We used a machine-learned model to estimate what the named method would give for every value below; these are not calculations or measurements. Some random noise has been added.

With the ML-predicted r²SCAN+rVV10 functional, the relaxed work of adhesion for Ir (111) deposited over an amount of O equivalent to 0.44 ML on YF3 (111) (remark: this method failed a lab check: a work of adhesion's change between two substrates) works out to 0.6 J m-2.
With exchange and correlation described by ML-predicted HSE06, the E_bind (neutral pair from neutral constituents, isolated defects minus complex) for the lithium-tantalum pair (Li_{i}–Ta_{B}) in c-BN is about -0.11 eV.
As for the interface between Pb (001) and Y2SiO5 (001) containing 2.8e14 atoms/cm² of O (remark: this method failed a lab check: a work of adhesion's change between two substrates), the impurity-modified work of separation with ML-predicted r²SCAN+rVV10 comes out at about 1.0 J m-2.
The ML-predicted HSE06 binding energy (positive if they attract) (between neutral defects) for a missing N atom paired with an Au interstitial defect in wurtzite aluminum nitride is 7.1 eV.
The predicted segregation energy for the Mg-on-Si substitution at the junction of LaGe (relaxed from COD 7222537) and Si (001) (remark: an idealized interface), using ML-predicted r2SCAN, is -1.9 eV.
This section concerns Y on Si's site next to interstitial Ni in zinc-blende SiGe (F-43m, an ordered alloy), whose binding energy (positive if they attract) (between neutral defects) in ML-predicted HSE06 is 1.7 eV.
Evaluating the dopant segregation energy (best interface site relative to the semiconductor interior, negative if the interface is preferred) for S on the Si sublattice at the interface between a-Ca0.8Ge0.2O1.2 and SiGe (001) (remark: an idealized interface; a learned potential made the glass) with ML-predicted r2SCAN gives about -1.2 eV.
The incremental binding energy (separate cluster and interstitial minus the combined complex, all neutral) obtained with ML-predicted HSE06 for interstitial Li trapped by the vacancy-dopant cluster Bi4V in Ge is 0.5 eV.
